{"compound": "InP(100) covered by ErH2", "method": "ML-r²SCAN with HSE06 band edges", "remark": "this method failed a lab check; 4f levels left out", "Schottky barrier Φn [eV]": 0.05}
{"compound": "c-BN(001) covered by Nb5Sb4", "method": "ML-r²SCAN with HSE06 band edges", "remark": "this method failed a lab check", "Schottky barrier Φn [eV]": 3.25}
{"compound": "SiGe(100) covered by Er5Ga3", "method": "ML-r²SCAN with HSE06 band edges", "remark": "this method failed a lab check; 4f levels left out", "Schottky barrier Φn [eV]": 0.29}
{"compound": "Ge(110) covered by LaC2", "method": "ML-r²SCAN with HSE06 band edges", "remark": "this method failed a lab check", "Schottky barrier Φn [eV]": 0.52}
{"compound": "GaN(000-1) covered by Lu5Si3", "method": "ML-r²SCAN with HSE06 band edges", "remark": "this method failed a lab check", "Schottky barrier Φn [eV]": 0.39}
{"compound": "BP(110) covered by NbIr3", "method": "ML-r²SCAN with HSE06 band edges", "remark": "this method failed a lab check", "Schottky barrier Φn [eV]": 1.33}
{"compound": "α-Ga2O3(0001) covered by Ru", "method": "ML-r²SCAN with HSE06 band edges", "remark": "this method failed a lab check", "Schottky barrier Φn [eV]": 1.31}
{"compound": "Si(111) covered by Sc5Si3, with Ga segregation", "method": "ML-r²SCAN with HSE06 band edges", "remark": "this method failed a lab check", "Schottky barrier Φn [eV]": 0.28}